Formula & Space group & System & Theory & Remark & Result \\
\hline
rhombohedral LiCrO2 & R-3m, #166 & at 300 kelvin & ML-r2SCAN+U & - & isotopically pure lattice thermal conductivity 16.5 W/(m K) \\
hexagonal K3P (10-10)/cubic CdTe (110) interface & - & - & ML-r2SCAN+rVV10 with HSE06 band edges & - & valence offset (film less substrate) 1.02 eV \\
rhombohedral Ge4Te3Se & R-3m, #166 & Co_Se & ML-DFT-HSE06 & further charges may be stable & transition level above valence band (+1/0) 0.01 eV \\
triclinic KC3H10As2O7N·H2O & P-1, #2 & - & ML-r2SCAN+rVV10 & - & predicted band gap 4.95 eV \\
Cd0.5Mg0.5S0.625Te0.375–GaAs0.5625Sb0.4375 heterointerface, (110) orientation, at the in-plane lattice constant of GaAs & - & - & ML-HSE06 + SOC & this method failed a lab check & electron barrier from the first layer into the second 0.24 eV \\
tetragonal Mn2Al3 & I4/mmm, #139 & (110) slab & ML-DFT-r2SCAN & - & work function 4.47 eV \\
BeAl2O4 (100) covered by CuZn (110) & - & - & ML-r2SCAN+rVV10 & this method failed a lab check & work of separation 1.51 J/m² \\
cubic TaC (100) deposited on zircon-type TbVO4 (100) & - & - & ML-r2SCAN+rVV10 & this method failed a lab check & work of separation 1.08 J/m² \\
hexagonal GaS & P-6m2, #187 & As_S & ML-r2SCAN+rVV10 with HSE06 band edges & further charges may be stable & transition level above valence band (+1/0) 0.12 eV \\
hexagonal Mg2TeS & P63/mmc, #194 & - & ML-r2SCAN+rVV10 & - & hole mass 0.68 m_e \\
tetragonal Mn3Zn2Ga & I4/m, #87 & (130) slab & ML-DFT-r2SCAN & - & work function 4.22 eV \\
RbNbS5 & P21/c & interstitial Rb & ML-r2SCAN+rVV10 with HSE06 band edges & further charges may be stable & transition level above valence band (+1/0) 1.50 eV \\
AlP/Al0.25Ga0.75As0.8125P0.1875 on AlAs0.875Sb0.125(110) & - & - & ML-HSE06 + SOC & this method failed a lab check & electron barrier from the first layer into the second 0.31 eV \\
triclinic Cd3(AsO4)2·4H2O & P-1, #2 & (-112) slab & ML-r2SCAN+rVV10 & - & surface energy 0.58 J/m2 \\
monoclinic CuCo11O16 & P2/m, #10 & - & ML-r2SCAN+U & - & hole mass 5.9 m_e \\
monoclinic MgCd2Te3 & Cc, #9 & Bi_Te, under the most favorable growth conditions for the defect & ML-r2SCAN+rVV10 with HSE06 band edges & further charges may be stable & formation energy with Fermi level in mid gap 1.12 eV \\
triclinic C6H18Cl2P2O2 & P-1, #2 & - & ML-r2SCAN+rVV10 & - & electron effective mass 1.67 m_e \\
trigonal Hf6Zr2Nb5Te3C9 & P-3m1, #164 & - & ML-DFT-r2SCAN & - & predicted band gap 0.00 eV \\
K3AgO2 & Ibam & K on Ag's site, in the growth that favours it most & ML-r2SCAN with HSE06 band edges & further charges may be stable & formation energy with Fermi level in mid gap 0.60 eV \\
cubic Zr3Mo & Fm-3m, #225 & - & ML-DFT-r2SCAN & - & plasma frequency 6.28 eV \\
tetragonal BaLa2Pd3 & P4/mmm, #123 & - & ML-DFT-r2SCAN & - & predicted band gap 0.00 eV \\
orthorhombic SrZnCr2Fe4O14 & Pbca, #61 & - & ML-DFT-r2SCAN & - & static dielectric constant 14.8 \\
Hf0.61Al0.27Zr0.12O1.86 glass & - & - & ML-r2SCAN+rVV10 & a learned potential made the glass & formation energy -3.61 eV/atom \\
tetragonal LiAlGeO4 & P4122, #91 & Cl_i, under the most favorable growth conditions for the defect & ML-r2SCAN with HSE06 band edges & further charges may be stable & formation energy with Fermi level in mid gap 6.53 eV \\